# Neural-network predictions (not calculations)

intermetallic In4Sn13 [C2/m, no. 12] by ML-r2SCAN -> interband ε_2 at 2 eV 23.4
intermetallic GdNiAl [P-62m, no. 189] by ML-r2SCAN -> interband ε_2 at 2 eV 20.4
zirconium cobalt ruthenium boride (ZrCoRu2B) [P4/mmm, no. 123] by ML-r2SCAN -> interband ε_2 at 2 eV 19.3
intermetallic La3GaZn [C2/m, no. 12] by ML-r2SCAN -> interband ε_2 at 2 eV 24.3
yttrium palladium arsenide (Y5Pd2As) [I4/mcm, no. 140] by ML-r2SCAN -> interband ε_2 at 2 eV 12.7
intermetallic Nb5RhPt4 [P4/mmm, no. 123] by ML-r2SCAN -> interband ε_2 at 2 eV 32.3
La2Pt3Al5 [Ibam] by ML-r2SCAN -> interband ε_2 at 2 eV 13.7
Ni3Ir2 [R-3m] by ML-r2SCAN -> interband ε_2 at 2 eV 26.6
intermetallic Ta2WMn3 [P4/mmm, no. 123] by ML-r2SCAN -> interband ε_2 at 2 eV 40.0
LaMgRh2Ge2 [P-3m1] by ML-r2SCAN -> interband ε_2 at 2 eV 13.2
intermetallic WMnCoRh [Pmmm, no. 47] by ML-r2SCAN -> interband ε_2 at 2 eV 40.8
Sr4Zn3Ge8Ir2Au3 [P-4m2, no. 115] by ML-r2SCAN -> interband ε_2 at 2 eV 12.2